Neither calculated nor measured, every value below is a machine-learned model's estimate of what the named method would find. Some random noise has been added.

Property: association energy (energy released on pairing, with all species neutral); system: the 1NN complex of a single N atom replacing P with interstitial Ta in zinc-blende InP; ML-estimated HSE06 value: 0.6 eV.
ML-estimated HSE06 predicts the binding energy (separated minus paired, all defects neutral) for one Cr atom in an interstitial position paired with an extra Pd atom between lattice sites at nearest-neighbour distance in AlN to be about 2.38 eV.
The predicted association energy (energy released on pairing, with all species neutral) for the nearest-neighbour pair of Ge occupying one N site and the V_O defect in Si2N2O, using ML-estimated HSE06, is 2.53 eV.
For a system consisting of the defect in germanium made by adding an interstitial Mo atom to a vacancy whose nearest neighbours include one C, the ML-estimated HSE06 interstitial detachment energy (cost of moving the added interstitial far from the cluster, all species neutral) is 4.1 eV.
Next is the nearest-neighbour pair of the Ag interstitial and Cl on the O sublattice in rutile SnO2, where ML-estimated HSE06 puts the pair binding energy (energy of the isolated neutral defects minus that of the neutral pair) at 0.02 eV.
For the Ta(110)-on-TiN(001) (rock salt structure) interface carrying 2.2 Cr atoms per square nanometre (remark: not checked against measurements), we find the ML-estimated r2SCAN work of separation after relaxation to be 2.5 J/m².
We report the ML-estimated r2SCAN segregation energy (dopant energy at the best interface site minus that inside the semiconductor) for the Zr_i defect in the interfacial region of Cu3Se2 (relaxed from COD 9009856)/Si(110) (remark: an idealized interface) as -4.19 eV.
In the case of A-type sesquioxide-type La2O3(0001) coated with Nb(110), with 1/2 ML of C at the boundary (remark: not checked against measurements), the relaxed separation work (lower of the values for leaving the impurity on the film or on the substrate) from ML-estimated r2SCAN is about 1.1 J/m2.
At the ML-estimated HSE06 level, the neutral complex binding energy for an extra Ag atom between lattice sites immediately neighbouring the Hf interstitial in ZnTe (F-43m) is 0.07 eV.
If you need the relaxed separation energy per unit area for a layer of Au(111) on a substrate of Sr-ended orthorhombic perovskite-type SrHfO3(101) with a sheet density of 2.3e14 F atoms per cm² sandwiched between them (remark: not checked against measurements), ML-estimated r2SCAN gives about 0.5 J/m2.
For Cu(001) on anti-anatase-type Mo2N(001) with Mg at 0.62 monolayer coverage between them (remark: this method has passed no lab check, and failed one on pairs that react), the ML-estimated r2SCAN+rVV10 relaxed adhesion energy (work per area to split the interface, minimized over which surface keeps the impurity) is about 2.6 J/m2.
The value we adopt for the ML-estimated r2SCAN minimum segregation energy (interface minus semiconductor interior, at the most favourable site) of an interface between IrO2 and Si(111) containing the Mo_i defect (remark: an idealized interface) is -2.3 eV.
According to ML-estimated HSE06, the neutral complex binding energy for germanium containing one Fe atom in an interstitial position and an interstitial Cu atom as nearest neighbours equals 0.74 eV.
The defect-pair binding energy (all species neutral, positive for attraction) that ML-estimated HSE06 assigns to one Zr atom in place of a host Al atom and Mg on the Al sublattice side by side in wurtzite AlN is 4.3 eV.
Applied to a cluster of four C substituted next to a vacancy in Ge after capturing a single Al interstitial, ML-estimated HSE06 gives the sequential binding energy (energy with which the preformed neutral cluster holds one further neutral interstitial) as about 5.70 eV.
